Estimated by a model fitted to DFT

Crystal  Space group  System  Functional  Remark  Result
monoclinic HfO2  -  F interstitial and one N atom in an interstitial position on neighbouring sites  ML-predicted HSE06  -  binding energy for E_F pinned at mid-gap 0.41 eV
4H-SiC  -  Cl_C-Sn_C pair  ML-estimated HSE06  -  binding energy for Cl_C(+2) + Sn_C(0) → Cl_C–Sn_C(+2) 0.14 eV
Ge  -  Ru interstitial, q = 0, diamond-cubic  ML-r2SCAN  -  diffusion barrier 0.78 eV
GeO2  P42/mnm  interstitial Pd diffusion, rutile, charge +1  ML-r2SCAN  -  energy barrier for diffusion (excluding formation) 0.35 eV
β-Ga2O3  C2/m  interstitial H next to interstitial vanadium (V, which isn't a vacancy)  surrogate HSE06  -  binding energy (positive if they attract) (H_i(+1) + vanadium_i(+3) → H_i–vanadium_i(+4)) -0.85 eV
rutile SnO2  -  nearest-neighbor pair of a vacancy on the O site and Sc replacing a Sn atom  ML-predicted HSE06  shallow levels aren't counted  transition level for +1/0 relative to the VBM 2.83 eV
InGaZnO4  P2/m  niobium in place of one gallium atom beside a potassium atom occupying a zinc site, an ordered alloy  ML-predicted HSE06  shallow levels aren't counted  depth of the +3/+2 level below the CBM 2.94 eV
orthorhombic disilicon dinitride oxide  Cmc21, no. 36  interstitial vanadium diffusion, charge state +1  ML-estimated r²SCAN  -  migration barrier 0.6 eV